Estimated by a model fitted to DFT

[estimated DFT-HSE06] ferroelectric orthorhombic HfO2, nearest-neighbor O_i–W_Hf pair: binding energy (positive if they attract) (W_Hf(-1) + O_i(-2) → W_Hf–O_i(-3)) = 0.04 eV